# Neural-network predictions for real and hypothetical materials (not simulated directly)

According to ML-r²SCAN, amorphous SiO2/HfO2 with an oxide layer of 75% Sr and 25% Zr (remark: a learned potential made the glass; this method failed a lab check; the HfO2 is largely crystalline) has a threshold voltage shift ΔVth of -0.946 V.
According to ML-r²SCAN, ThAg₂F₆ in Immm has a mh of 8.4 m_e.
At the ML-r²SCAN+rVV10 level, SrSnSe2 in Cm shows a mh of 0.175 m_e.
According to ML-r²SCAN+rVV10, the (121) surface of Li2Pd3O4 in Immm has a specific surface energy of 1.39 J/m².
At the ML-r²SCAN level, a (010)-oriented surface of BeCs₂H₄ in Pnma (from the bulk band edges) shows an IP of 4.95 eV.
According to ML-r²SCAN+rVV10, YSF(0001)/RbO(011) (remark: this method failed a lab check) has a separation work of 0.53 J/m².
At the ML-r²SCAN+rVV10 level, C₇H₆NNaO₃Se₂ in P2₁2₁2₁ shows a shear modulus of 7.1 GPa.
According to ML-r²SCAN, IrSr₂O₄ in I4̄2d has a ΔHf of -2.12 eV/atom.
According to ML-r²SCAN, the Ga–Mo exchange defect in MoZr₂GaN₅ in P2₁/c (charge: 0) has a formation energy of a close antisite pair of 1.52 eV.
At the ML-r²SCAN with HSE06 band edges level, Ti vacancy in ZnHfTiO5 in Pmma (in the growth that favours it most) (remark: further charges may be stable) shows an E_form (EF at midgap) of 4.17 eV.
According to ML-r²SCAN+rVV10, Bi(0001) on a PbWO₄(001) substrate (remark: this method failed a lab check) has an ideal work of separation (W_sep) of 0.31 J/m².
According to ML-r²SCAN+rVV10, a (100)-oriented surface of InGaBaTe₄ in P4/nbm (from the bulk band edges) has an IP of 5.61 eV.